Estimated by a model fitted to DFT

Within surrogate r²SCAN+rVV10, cubic ZnFe₂O₄(100)/B1 LiF(100) is found to have an interface separation energy of 0.39 J m⁻².

Fm-3m Pt(111) on Fm-3m LaBi(100) was studied in surrogate r²SCAN+rVV10, where its interface separation energy equals 2.63 J m⁻².

tetragonal WO₃(001)/cubic SrO(100) was studied in surrogate r²SCAN+rVV10, where its interface separation energy equals 0.43 J m⁻².

Within surrogate r²SCAN+rVV10, orthorhombic PdSi(011)/body-centered cubic W(100) is found to have an interface separation energy of 4.27 J m⁻².

the fluorite-type CeO₂(111)/Hf(0001) interface was studied in surrogate r²SCAN+rVV10 (remark: this method failed a lab check: a work of adhesion's change between two substrates), where its work of interfacial separation per unit area equals 3.42 J m⁻².

orthorhombic Cu₃Ge(001)/inverse perovskite Ti₃AlN(100) was studied in surrogate r²SCAN+rVV10, where its interface separation energy equals 2.96 J m⁻².

Within surrogate r²SCAN+rVV10, CaCu5-type ThIr₅(10-10)/face-centered cubic Au(100) is found to have an interface separation energy of 3.21 J m⁻².

P4132 Ta3Al2C(110) on Pm-3m RbGeI3(110) was studied in surrogate r²SCAN+rVV10 (remark: this method failed a lab check: work of separation), where its interface separation energy equals 1.47 J m⁻².

Within surrogate r²SCAN+rVV10, monoclinic NbTe₂(20-1)/hexagonal Nb₂GaC(0001) is found to have an interface separation energy of 2.17 J m⁻².

body-centered cubic K(111)/CsCl-type TiTc(100) was studied in surrogate r²SCAN+rVV10, where its interface separation energy equals 1.08 J m⁻².

Within surrogate r²SCAN+rVV10, CsCl-type YbPd(110)/hexagonal MoN(10-10) is found to have an interface separation energy of 2.56 J m⁻².

Within surrogate r²SCAN+rVV10, rhombohedral perovskite LaCuO₃(11-20)/L12 TmIn₃(110) is found to have an interface separation energy of 3.65 J m⁻².